Surrogate-model predictions

Calculations on the NbN(10-12) [P-6m2]/MgSiAs2(101) [I-42d] interface with ML-estimated r2SCAN+rVV10 (remark: this method failed a lab check: work of separation) yield a work of separation of 2.7 J/m².
With ML-estimated r2SCAN+rVV10, we obtain for the LiO(0001) [P63/mmc]/ZnGeN2(100) [Pna21] interface a work of separation of 1.5 J/m².
With ML-estimated r2SCAN+rVV10, we obtain for Pm-3m TmAu(100) on Cmce KO(110) (remark: this method failed a lab check: work of separation) a work of separation of 2.1 J/m².
Calculations on the ZrO2(100) [Pca21]/CaSO4(010) [Cmcm] interface with ML-estimated r2SCAN+rVV10 yield a work of separation of 0.8 J/m².
Calculations on the Ti2C(111) [Fd-3m]/YNi2(111) [Fd-3m] interface with ML-estimated r2SCAN+rVV10 yield a work of separation of 3.7 J/m².
With ML-estimated r2SCAN+rVV10, we obtain for the V5Si3(110) [I4/mcm]/NbSi2(10-10) [P6222] interface a work of separation of 4.2 J/m².
Calculations on the Pd(100) [Fm-3m]/Bi2O2Se(103) [I4/mmm] interface with ML-estimated r2SCAN+rVV10 (remark: this method failed a lab check: work of separation) yield a work of separation of 1.8 J/m².
With ML-estimated r2SCAN+rVV10, we obtain for Sb(0001) on a WSi2(001) substrate (remark: this method has passed no lab check, and failed one on pairs that react) a work of separation of 1.1 J/m².
With ML-estimated r2SCAN+rVV10, we obtain for the TaSb2(20-1) [C2/m]/CsH(110) [Fm-3m] interface (remark: this method failed a lab check: work of separation) a work of separation of 0.6 J/m².
With ML-estimated r2SCAN+rVV10, we obtain for the CoGe(100) [C2/m]/PrMg2(110) [Fd-3m] interface a work of separation of 3.1 J/m².
With ML-estimated r2SCAN+rVV10, we obtain for the PdCu3(110) [Pm-3m]/TiTc(100) [Pm-3m] interface a work of separation of 3.8 J/m².
Calculations on the Cr3C2(001) [Pnma]/AlGaAs2(001) [P-4m2] [zincblende (100)] interface with ML-estimated r2SCAN+rVV10 (remark: this method failed a lab check: work of separation) yield a work of separation of 2.4 J/m².
Calculations on the RuO2(100) [P42/mnm]/Cr(110) [Im-3m] interface with ML-estimated r2SCAN+rVV10 yield a work of separation of 4.8 J/m².
With ML-estimated r2SCAN+rVV10, we obtain for the TaB2(0001) [P6/mmm]/CaMg2N2(0001) [P-3m1] interface (remark: this method failed a lab check: work of separation) a work of separation of 1.9 J/m².
With ML-estimated r2SCAN+rVV10, we obtain for the Pt3Ge(112) [I4/mcm]/AlP(110) [F-43m] interface (remark: this method failed a lab check: work of separation) a work of separation of 2.1 J/m².
Calculations on the AlGaN2(100) [Pmc21] [wurtzite (11-20)]/CuBSe2(101) [I-42d] interface with ML-estimated r2SCAN+rVV10 yield a work of separation of 1.4 J/m².
With ML-estimated r2SCAN+rVV10, we obtain for Sn(100) on a CaMoO4(112) substrate (remark: this method failed a lab check: a work of adhesion's change between two substrates) a work of separation of 0.4 J/m².
With ML-estimated r2SCAN+rVV10, we obtain for Tl(0001) on a ZnF2(100) substrate (remark: this method has passed no lab check, and failed one on pairs that react) a work of separation of 0.4 J/m².
Calculations on the Ta2Si(211) [I4/mcm]/WN(0001) [P-6m2] interface with ML-estimated r2SCAN+rVV10 yield a work of separation of 5.9 J/m².
With ML-estimated r2SCAN+rVV10, we obtain for the PdCu3(111) [Pm-3m]/HfB2(0001) [P6/mmm] interface a work of separation of 4.7 J/m².
Calculations on the Nb3Al2C(100) [P4132]/TiW(100) [Fd-3m] [bcc (100)] interface with ML-estimated r2SCAN+rVV10 yield a work of separation of 5.2 J/m².
Calculations on Pnma ZrPtGe(001) on P63/mmc NiAs(10-11) with ML-estimated r2SCAN+rVV10 yield a work of separation of 2.7 J/m².
Calculations on the Ti2InN(0001) [P63/mmc]/Ga2Te5(100) [I4/m] interface with ML-estimated r2SCAN+rVV10 (remark: this method failed a lab check: work of separation) yield a work of separation of 2.7 J/m².
Calculations on the ZrW2(110) [Fd-3m]/SrTiO3(110) [Pm-3m] interface with ML-estimated r2SCAN+rVV10 (remark: this method failed a lab check: work of separation) yield a work of separation of 2.6 J/m².
Calculations on Fm-3m Al(100) on Pbam Ru5Si3(010) with ML-estimated r2SCAN+rVV10 yield a work of separation of 3.7 J/m².
Calculations on R-3m TlBiTe2(0001) on P-3m1 HfSe2(0001) with ML-estimated r2SCAN+rVV10 yield a work of separation of 0.3 J/m².
Calculations on the Co2AlSi2(11-20) [P-3m1]/Li(100) [Im-3m] interface with ML-estimated r2SCAN+rVV10 yield a work of separation of 2 J/m².
Calculations on Zn(0001) on a LiTaO3(10−10) substrate with ML-estimated r2SCAN+rVV10 (remark: this method failed a lab check: a work of adhesion's change between two substrates) yield a work of separation of 0.5 J/m².
Calculations on Ni(111) on NaF(110) (rock salt structure) with ML-estimated r2SCAN+rVV10 (remark: this method failed a lab check: a work of adhesion's change between two substrates) yield a work of separation of 0.6 J/m².
Calculations on the Nb(110) [Im-3m]/BaPd(111) [Cmcm] interface with ML-estimated r2SCAN+rVV10 yield a work of separation of 2.1 J/m².
With ML-estimated r2SCAN+rVV10, we obtain for the Cu(110) [Fm-3m]/Ir(111) [Fm-3m] interface a work of separation of 3.9 J/m².
With ML-estimated r2SCAN+rVV10, we obtain for the Ta2B(101) [I4/mcm]/CaPtF6(01-12) [R-3] interface (remark: this method failed a lab check: work of separation) a work of separation of 4.4 J/m².